Estimates, from a fitted model

Columns: ML-estimated fundamental band gap [eV]; ML-estimated Young's modulus E [GPa]; ML-estimated bulk modulus K [GPa]
K2NaTbI6 | 3.5 15.8 12.6
AlPb6BrO7 | 2.8 49.5 33.7
Cd2.97Ni0.03SeTe2 [Cc] | 1.4 39.7 45.8
Rb2NbAgSe3.6S0.4 | 2.1 20.5 17.4
KCeSiSe4 [P2_1] | 2.3 34.7 25.6
Lu0.45Dy0.55VO4 | 3.6 141 136
Ag3SCl0.7I0.3 | 1.2 28.6 46.7
NaGa2Sb2ICl12 | 3.4 14.8 12.4